Estimates, from a fitted model

Columns: ML-estimated band gap [electron-volts]; ML-estimated melting point [kelvins]
SnAgCs₂Se₄, 1.75 930
PbFe0.8Nb0.2O3, 2.14 1300
AgVCs₂Se₄, 1.41 1000
Sr₇B₁.₂Au₁.₈O₉F₅, 2.81 1500
CoV₃O₉ (P6₃, No. 173), 1.46 1200
GaKO₁.₇Se₀.₃, 3.26 1400
ZnC₂O₂N₂, 4.98 700
AgErS₂, 2.50 1500